# Surrogate-model predictions for known or invented materials

Crystal, Symmetry, Method, ħω_p [eV]
Sc4Ni3Os6Rh3, Pmmm, ML-r2SCAN, 3.76